ML estimates for real and hypothetical materials (not first-principles results):

intermetallic In2Fe2AgSn5 in P4/mbm, neutral Ag-site vacancy (V_{Ag}), Ag-rich by ML-r²SCAN → formation enthalpy 0.22 eV
TlSr2GaV2O10 in P-1, neutral O vacancy, O-rich by ML-r²SCAN → formation enthalpy 1.59 eV
Ca3ScAl8 in P-4m2, neutral Al vacancy, Al-rich by ML-r²SCAN → formation enthalpy 1.22 eV
Ni5InAs (nickel indium arsenide) in P4/mmm, neutral As-site vacancy (V_{As}), As-rich by ML-r²SCAN → formation enthalpy 3.61 eV
O7 P2 Rb2 Zn1 in P2_1/c, neutral Rb-site vacancy (V_{Rb}), Rb-rich by ML-r²SCAN → formation enthalpy 5.65 eV
Bi2 O2 Sr2 Te3 in Ama2, neutral O-site vacancy (V_{O}), O-rich by ML-r²SCAN → formation enthalpy 3.82 eV
Sc2SiSe in P4/mmm, neutral Sc vacancy, Sc-rich by ML-r²SCAN → formation enthalpy 3.61 eV
intermetallic Fe3Ca in Pm-3m, neutral Fe-site vacancy (V_{Fe}), Fe-rich by ML-r²SCAN → formation enthalpy 0.89 eV
Mn3S4 in P63/m, neutral S vacancy, S-rich by ML-r²SCAN → formation enthalpy 1.80 eV
SnCrO2 in C2/m, neutral Cr vacancy, Cr-rich by ML-r²SCAN+U → formation enthalpy 3.94 eV
Ba1 Ga1 O5 Sb1 in C2, neutral Ba-site vacancy (V_{Ba}), Ba-rich by ML-r²SCAN → formation enthalpy 10.97 eV
Y6Hf5W7N16 (yttrium hafnium tungsten nitride) in P4/mmm, neutral N-site vacancy (V_{N}), N-rich by ML-r²SCAN → formation enthalpy 0.82 eV
SrMnF4 (strontium manganese fluoride) in Cmc2_1, neutral Sr-site vacancy (V_{Sr}), Sr-rich by ML-r²SCAN+U → formation enthalpy 8.23 eV
intermetallic Mn2Al9 in P2_1/c, neutral Al-site vacancy (V_{Al}), Al-rich by ML-r²SCAN → formation enthalpy 1.35 eV
Fe6 Ga4 Nb3 Pt1 Zr2 in Amm2, neutral Fe-site vacancy (V_{Fe}), Fe-rich by ML-r²SCAN → formation enthalpy 1.22 eV
Ag2SbFeTe2Se2 in C2, neutral Ag vacancy, Ag-rich by ML-r²SCAN+rVV10 → formation enthalpy 0.31 eV